Estimated by a model fitted to DFT

NiB (110) (Cmcm) covered by Ni2B (101) (I4/mcm); ML-estimated r2SCAN+rVV10; work of separation (WoS) 4.17 J/m2
InTaO4 (110) (P2/c) covered by NbB2 (10-11) (P6/mmm); ML-estimated r2SCAN+rVV10 (remark: this method failed a lab check: work of separation); work of separation (WoS) 1.46 J/m2
GaP (111)B (F-43m) covered by Rh (110) (Fm-3m); ML-estimated r2SCAN+rVV10 (remark: this method failed a lab check: work of separation); work of separation (WoS) 3.81 J/m2
NbRu (101) (P4/mmm) covered by LaSb (100) (Fm-3m); ML-estimated r2SCAN+rVV10; work of separation (WoS) 2.36 J/m2
CaTi2O4 (001) (Cmcm) covered by NbTe4 (100) (P4/mcc); ML-estimated r2SCAN+rVV10; work of separation (WoS) 1.38 J/m2
Os (10-11) (P6_3/mmc) covered by ThN (100) (Fm-3m); ML-estimated r2SCAN+rVV10; work of separation (WoS) 3.44 J/m2
Ir4Si5 (001) (P2_1/m) covered by PtSi (100) (Pnma); ML-estimated r2SCAN+rVV10; work of separation (WoS) 3.9 J/m2
Pm-3n Cr3Si(110) on P42/mnm RuO2(100); ML-estimated r2SCAN+rVV10; work of separation (WoS) 6.12 J/m2
I41/a SrMoO4(001) on I-4 ZnGa2Se4(100); ML-estimated r2SCAN+rVV10; work of separation (WoS) 0.27 J/m2
InS (010) (Pnnm) covered by ZrH2 (101) (I4/mmm); ML-estimated r2SCAN+rVV10 (remark: this method failed a lab check: work of separation); work of separation (WoS) 2.14 J/m2
Nb6C5 (021) (C2/m) covered by FeRh (100) (Pm-3m); ML-estimated r2SCAN+rVV10; work of separation (WoS) 4.08 J/m2
Sr (111)/Na2O (110) interface; ML-estimated r2SCAN+rVV10 (remark: this method failed a lab check: a work of adhesion's change between two substrates); interfacial cleavage energy 1.02 J/m2
SiO2 (110) (I-42d) covered by Pt (100) (Fm-3m); ML-estimated r2SCAN+rVV10 (remark: this method failed a lab check: work of separation); work of separation (WoS) 1.68 J/m2
CdS (110) (F-43m) covered by InTaO4 (110) (P2/c); ML-estimated r2SCAN+rVV10; work of separation (WoS) 0.52 J/m2
Y5Ge3 (0001) (P6_3/mcm) covered by Ta (110) (Im-3m); ML-estimated r2SCAN+rVV10; work of separation (WoS) 3.01 J/m2
Pm-3m SmRh(111) on P63/mmc Cd(0001); ML-estimated r2SCAN+rVV10; work of separation (WoS) 2.13 J/m2
P-6m2 MoP(10-10) on R-3m Ba3Nb2O8(0001); ML-estimated r2SCAN+rVV10 (remark: this method failed a lab check: work of separation); work of separation (WoS) 0.42 J/m2
TaAs (001) (I4_1md) covered by NbGe2 (10-10) (P6_222); ML-estimated r2SCAN+rVV10; work of separation (WoS) 4.03 J/m2
Cmce CoGe2(201) on Cmc21 Sr2Nb2O7(010); ML-estimated r2SCAN+rVV10 (remark: this method failed a lab check: work of separation); work of separation (WoS) 0.56 J/m2
MoTe2 (0001) (P6_3/mmc) covered by CaSnO3 (0001) (R-3); ML-estimated r2SCAN+rVV10; work of separation (WoS) 0.35 J/m2
CdBr2 (0001) (P6_3mc) covered by Ag (110) (Fm-3m); ML-estimated r2SCAN+rVV10 (remark: this method failed a lab check: work of separation); work of separation (WoS) 0.41 J/m2
BiO2 (001) (C2/c) covered by AlTaO4 (010) (Pbcn); ML-estimated r2SCAN+rVV10; work of separation (WoS) 1.15 J/m2
P63/mcm Sc5Ge3(10-10) on I41/amd Sn(100); ML-estimated r2SCAN+rVV10; work of separation (WoS) 2.09 J/m2
Pd (100) (Fm-3m) covered by NiSb2 (101) (Pnnm); ML-estimated r2SCAN+rVV10; work of separation (WoS) 2.99 J/m2
HfO2 (110) (Pca2_1) covered by MgTe2 (110) (Pa-3); ML-estimated r2SCAN+rVV10; work of separation (WoS) 1.17 J/m2
Cu6Sn5 (100) (C2/c) covered by MnSb (10-11) (P6_3/mmc); ML-estimated r2SCAN+rVV10; work of separation (WoS) 1.67 J/m2
Os (0001) (P6_3/mmc) covered by TaC (100) (Fm-3m); ML-estimated r2SCAN+rVV10; work of separation (WoS) 3.57 J/m2
VB2 (10-12) (P6/mmm) covered by PtSn2 (110) (Fm-3m); ML-estimated r2SCAN+rVV10; work of separation (WoS) 2.43 J/m2
Nb2GaC (0001) (P6_3/mmc) covered by FeSn (10-10) (P6/mmm); ML-estimated r2SCAN+rVV10; work of separation (WoS) 3.57 J/m2
Ge2Sb2Te5 (0001) (P-3m1) covered by PtTe2 (0001) (P-3m1); ML-estimated r2SCAN+rVV10 (remark: this method failed a lab check: work of separation); work of separation (WoS) 0.43 J/m2
HfO2 (100) (P4_2/nmc) covered by TiGa3 (112) (I4/mmm); ML-estimated r2SCAN+rVV10 (remark: this method failed a lab check: work of separation); work of separation (WoS) 1.39 J/m2
P63/mmc Hf(0001) on Cmcm Hf3AlN(001); ML-estimated r2SCAN+rVV10; work of separation (WoS) 4.04 J/m2